TiMg3BaN4 (space group Cm), C at the N position
functional: ML-DD-RSH-CAM
remark: further charges may be stable
donor level (+/0) above E_v: 0.79 eV

Tl3HfNa15BaS12O3 (space group Cm), O-site vacancy
functional: ML-DD-RSH-CAM
remark: further charges may be stable
donor level (+/0) above E_v: 1.95 eV

cubic K2CsSb, Tm at the K position
functional: ML-DFT-HSE06
remark: further charges may be stable; 4f levels left out
donor level (+/0) above E_v: 1.69 eV

BaGa2Si2O8 (space group C2/c), N on O's site
functional: ML-DD-RSH-CAM
remark: further charges may be stable
donor level (+/0) above E_v: 3.19 eV

Ga2GeO5 (space group C2/c), Ga on O's site
functional: ML-DFT-HSE06
remark: further charges may be stable
donor level (+/0) above E_v: 3.72 eV

Hf2Dy2P4Se2O15 (space group R3), Nb at the Hf position
functional: ML-r2SCAN with HSE06 band edges
remark: further charges may be stable; 4f levels left out
donor level (+/0) above E_v: 2.30 eV

CdSnN2 (space group Pna21), As on Sn's site
functional: ML-r2SCAN with HSE06 band edges
remark: further charges may be stable
donor level (+/0) above E_v: 0.95 eV

Cu2CaS2 (space group P-3m1), Co at the Cu position
functional: ML-r2SCAN with HSE06 band edges
remark: further charges may be stable
donor level (+/0) above E_v: 0.86 eV

GaZnON (space group Pca2_1), Br at the O position
functional: ML-DFT-HSE06
remark: further charges may be stable
donor level (+/0) above E_v: 2.69 eV

Li3Ca5Ag2P5 (space group P-1), Sr on Ca's site
functional: ML-DFT-HSE06
remark: further charges may be stable
donor level (+/0) above E_v: 0.01 eV

BiAgSiS4 (space group I-4), Te at the Bi position
functional: ML-DD-RSH-CAM
remark: further charges may be stable
donor level (+/0) above E_v: 1.47 eV

Y8K7CsS16 (space group R-3m), K self-interstitial
functional: ML-r2SCAN+rVV10 with HSE06 band edges
remark: further charges may be stable
donor level (+/0) above E_v: 2.96 eV

BaHf2Mg12In2O20 (space group P-1), N on O's site
functional: ML-r2SCAN with HSE06 band edges
remark: further charges may be stable
donor level (+/0) above E_v: 1.01 eV

Po2Se3O12 (space group P-1), C at the O position
functional: ML-r2SCAN+rVV10 with HSE06 band edges
remark: further charges may be stable
donor level (+/0) above E_v: 2.60 eV

C8H12Cl2O4 (space group P2_1/c), H-site vacancy
functional: ML-DD-RSH-CAM
remark: further charges may be stable
donor level (+/0) above E_v: 2.92 eV

InCd2AgS4 (space group I-42m), In antisite on the Cd site
functional: ML-r2SCAN with HSE06 band edges
remark: further charges may be stable
donor level (+/0) above E_v: 1.73 eV

Sr2CdAs2 (space group Cmc21), Ho on Cd's site
functional: ML-r2SCAN+rVV10 with HSE06 band edges
remark: further charges may be stable; 4f levels left out
donor level (+/0) above E_v: 1.26 eV

Al2Y4O9 (space group P2_1/c), Mn at the Y position
functional: ML-DD-RSH-CAM
remark: further charges may be stable
donor level (+/0) above E_v: 2.11 eV

Lu2O3 (space group Pbcn), Zr on Lu's site
functional: ML-DFT-HSE06
remark: further charges may be stable
donor level (+/0) above E_v: 5.14 eV

PdCaP2O7 (space group Imma), Cl at the O position
functional: ML-DFT-HSE06
remark: further charges may be stable
donor level (+/0) above E_v: 1.09 eV

cubic Mg3N2, P at the N position
functional: ML-DFT-HSE06
remark: further charges may be stable
donor level (+/0) above E_v: 0.60 eV

GaAlN2 (space group P3m1), Cr on Ga's site
functional: ML-DFT-HSE06
remark: further charges may be stable
donor level (+/0) above E_v: 2.40 eV

FeSi4As4 (space group P1), Se at the As position
functional: ML-r2SCAN with HSE06 band edges
remark: further charges may be stable
donor level (+/0) above E_v: 1.69 eV

CuNbS3 (space group Pnma), Mg on Cu's site
functional: ML-r2SCAN with HSE06 band edges
remark: further charges may be stable
donor level (+/0) above E_v: 0.87 eV